Output of a DFT surrogate for materials that may not exist (not simulated directly):

When RbSc2Hf4B10O2 (space group P3m1) is calculated with ML-DFT (r2SCAN), the estimated band gap is 0.0 eV.
When rhombohedral Zn7Ga2Zr3 (space group R-3m, No. 166) is calculated with ML-DFT (r2SCAN), the estimated band gap is 0.0 eV.
We ran ML-r2SCAN+rVV10 on tetragonal Hg2GeO4 (space group I-4, No. 82) (temperature: 300) and found that its mean lattice thermal conductivity with one isotope of each element at 300 K by the Boltzmann equation in r2SCAN is 1.7 W/(m K).
When monoclinic Lu2Sr2SiGeS5O5 (space group Pc, No. 7) is calculated with ML-DFT (r2SCAN), the energy of formation is -2.5 eV/atom.